Surrogate-model predictions

monoclinic HfO2, substitutional Ti on the Hf site adjacent to the Ta-on-Hf substitution / ML-predicted HSE06 (remark: shallow levels aren't counted) / thermodynamic -1/-2 level above the valence band 5.28 eV
zinc-blende SiC, Al_C-Bi_C pair / surrogate HSE06 / binding energy (positive if they attract) (Al_C(+1) + Bi_C(+1) → Al_C–Bi_C(+2)) 0.47 eV
quartz (SiO2) (space group P3221), Al occupying one Si site with Li substituting for Si as its nearest neighbour / ML-predicted HSE06 (remark: shallow levels aren't counted) / 0/-1 charge-state transition energy above the VBM 2.34 eV
rutile SnO2, first-neighbour pair formed by Re occupying one Sn site and the F_i defect / estimated HSE06 / binding energy of the pair in charge state +2 1.33 eV
beta-Ga2O3, substitutional lanthanum on the gallium sublattice next to titanium in place of one gallium atom / surrogate HSE06 / energy released by the reaction La_Ga(0) + Ti_Ga(0) → La_Ga–Ti_Ga(0) 0.05 eV
wurtzite GaN, Fe on the Ga site paired with Si replacing a N atom / estimated HSE06 / complex binding energy for total charge +2 1.49 eV
monoclinic ZrO2, Cu_i defect immediately neighbouring the Y-on-Zr substitution / estimated HSE06 / binding energy associated with Y_Zr(-1) + Cu_i(-1) → Y_Zr–Cu_i(-2) 0.05 eV
quartz-type GeO2, 1NN complex of a single Ti atom replacing Ge with the Y-on-Ge substitution / ML-estimated HSE06 / binding energy of the complex formed via Ti_Ge(0) + Y_Ge(+2) → Ti_Ge–Y_Ge(+2) 0.54 eV
In2O3 (space group Ia-3), Lu migration by the vacancy mechanism, bixbyite, on In's site, paired with a vacancy of In, charge -3 / ML-estimated r2SCAN / energy barrier for diffusion (excluding formation) 2.52 eV
β-Si3N4, As on the Si site paired with Sn on the Si site / estimated HSE06 / binding energy (Fermi level at the conduction band's bottom) -1.53 eV
wurtzite AlN (space group P63mc), substitutional Cl on the N sublattice next to Si on the Al site / surrogate HSE06 / fixed-charge binding energy (q = +1) 1.24 eV
HfZrO4 (space group Pc), 1NN complex of the As-on-O substitution with the As_Zr substitutional defect, an ordered alloy / ML-estimated HSE06 / complex binding energy, As_O(+1) + As_Zr(+1) → As_O–As_Zr(+2) 1.33 eV
Si-I, Pd on Si's site next to interstitial Co / ML-estimated HSE06 / neutral-state association energy 1.2 eV
HfSiO4 (space group I41/amd), 1NN complex of one Cd atom in place of a host Si atom with the Fe-on-Si substitution / estimated HSE06 (remark: shallow levels aren't counted) / -1/-2 charge-state transition energy above the VBM 2.03 eV
h-BN, P at a site normally held by N immediately neighbouring a single F atom replacing N / ML-HSE06 / energy lowering upon pairing, F_N(+1) + P_N(0) → F_N–P_N(+1) 0.8 eV
θ-Al2O3, interstitially diffusing Ge carrying total charge +2 / surrogate r2SCAN / migration barrier 0.85 eV
GaAs, substitutional Sr on the Ga sublattice diffusing with a Ga vacancy, q = -4, zinc-blende / ML-estimated r2SCAN / hopping barrier for long-range diffusion 2.43 eV